Estimates for ideal, clean interfaces

Task: estimate the ML-predicted r2SCAN+rVV10 result for P-6m2 WN(10-12) on Fm-3m CaS(100) (remark: this method failed a lab check: work of separation).
Answer: work of separation 1.37 J/m²

Task: estimate the ML-predicted r2SCAN+rVV10 result for rhombohedral KLaO₂ (10-14) covered by triclinic HfZrO₄ (001) [baddeleyite (001)].
Answer: work of separation 1.63 J/m²

Task: estimate the ML-predicted r2SCAN+rVV10 result for half-Heusler YPtSb (110) covered by orthorhombic Ag₃Sn (100) (remark: this method failed a lab check: work of separation).
Answer: work of separation 1.58 J/m²

Task: estimate the ML-predicted r2SCAN+rVV10 result for the interface between CuPd (110) and Ta-ended Ta₂AlC (0001) (remark: this method has passed no lab check, and failed one on pairs that react).
Answer: work of separation 4.82 J/m²

Task: estimate the ML-predicted r2SCAN+rVV10 result for TiAl(101) on TaN-ended Ta2N(−12−11) (ε-Fe2N structure) (remark: this method has passed no lab check, and failed one on pairs that react).
Answer: work of separation 3.89 J/m²

Task: estimate the ML-predicted r2SCAN+rVV10 result for cuprite Cu₂O (111) covered by hexagonal AuSn (0001) (remark: this method failed a lab check: work of separation).
Answer: work of separation 1.43 J/m²

Q: What does ML-predicted r2SCAN+rVV10 give for cubic Cu₃Au (100) covered by hexagonal Mg (0001)?
A: The work of separation is 2.56 J/m².

Task: estimate the ML-predicted r2SCAN+rVV10 result for fluorite CaF₂ (111) covered by rhombohedral NaLuS₂ (0001).
Answer: work of separation 0.38 J/m²

Q: What does ML-predicted r2SCAN+rVV10 give for the interface between Sc (0001) and CeO₂ (111) (remark: this method failed a lab check: a work of adhesion's change between two substrates)?
A: The work of separation is 3.46 J/m².

Q: What does ML-predicted r2SCAN+rVV10 give for AuCu3-type TmIn₃ (100) covered by cubic Ir (111)?
A: The work of separation is 3.78 J/m².

Task: estimate the ML-predicted r2SCAN+rVV10 result for trigonal SnS₂ (0001) covered by tetragonal TiSb₂ (112) (remark: this method failed a lab check: work of separation).
Answer: work of separation 0.61 J/m²

Task: estimate the ML-predicted r2SCAN+rVV10 result for antiperovskite Ti₃InN (100) covered by B2 TiRe (110).
Answer: work of separation 4.24 J/m²

Q: What does ML-predicted r2SCAN+rVV10 give for Pm-3m TbHg(100) on P63mc MoN(10-10)?
A: The work of separation is 3.69 J/m².

Task: estimate the ML-predicted r2SCAN+rVV10 result for orthorhombic Ag₂SiO₃ (010) covered by tetragonal TaO₂ (110) (remark: this method failed a lab check: work of separation).
Answer: work of separation 1.66 J/m²

Task: estimate the ML-predicted r2SCAN+rVV10 result for tetragonal CdAs₂ (110) covered by tetragonal Ti₂N (110) (remark: this method failed a lab check: work of separation).
Answer: work of separation 3.4 J/m²

Q: What does ML-predicted r2SCAN+rVV10 give for β-ThCl₄ (101) covered by B2 YAg (110) (remark: this method failed a lab check: work of separation)?
A: The work of separation is 0.81 J/m².